Estimated by a model fitted to DFT

estimated r2SCAN run on Y3Al5O12 (Ia-3d), +2 state of Co interstitial, garnet finished: migration energy = 0.68 eV
ML-HSE06 run on monoclinic ZrO2, Ag_Zr-Hf_Zr pair (remark: shallow levels aren't counted) finished: energy of the -2/-3 transition above the valence band top = 1.91 eV